Estimates, from a fitted model

Columns: ML-estimated formation enthalpy [eV/atom]; ML-estimated thermal conductivity [W m⁻¹ K⁻¹]; ML-estimated polycrystalline shear modulus [GPa]; ML-estimated highest zone-centre phonon frequency [cm-1]; ML-estimated compression modulus [GPa]
Sr2Cr2O5 = -2.72 3.56 59 720 120
Ir0.2Co0.8O2 [P4_2/mnm] = -1.05 13.5 90 780 210
Pd5Sn2 = -0.56 30.9 51 210 150
SbBr5 (antimony(V) bromide) = -0.47 0.79 4.5 270 7.8
RhN (rhodium mononitride) = 0.08 51 110 610 290
K2SO3 = -1.95 1.45 13 1000 27
KBiTe2 = -0.61 0.78 16 130 28
Dy4Cu2Sr2V2O15 = -2.98 2.28 52 840 110
Hf0.9Ti1.1O4 = -3.50 3.51 90 820 170
Ba3Fe7HO14 = -2.08 3.43 37 1100 90
Y3N = -0.95 8.3 41 370 73
Fe0.95Mn0.05S1.33 = -0.58 3.51 27 400 58
NH4In(SO4)2 [P321] = -1.26 1.32 15 2800 29
BrCdHO [P6_3mc] = -1.17 1.77 17 2000 41
CrS3 (chromium(VI) sulfide) = -0.63 5.2 37 510 49
Zr6Zn2Sn3 = -0.61 9.2 65 260 110
CrH (chromium(I) hydride) = -0.03 28.3 110 1100 150
BiO = -1.03 17.1 30 390 72
KNaYF5 = -3.74 1.70 21 510 41
Na2Te4Cr [Cmcm] = -0.53 1.09 6.8 270 18
Ca6MnPt5 = -0.78 21.1 29 220 72
Zr6NiCd2 = -0.26 11.1 43 230 100
ScBr3 (scandium(III) bromide) [P6_3/m] = -1.99 1.64 9 280 15
Na2BeCoAu2F12 = -2.12 1.37 16 720 29